Output of a DFT surrogate for materials that may not exist

## La-Zn-Ga compound LaZn11Ga (C2/m)
ML-r2SCAN meta-GGA results
formation energy: -0.19 eV/atom

## H16C14SClO2 (P-421m)
ML-r2SCAN meta-GGA results
electronic permittivity by r2SCAN: 2.82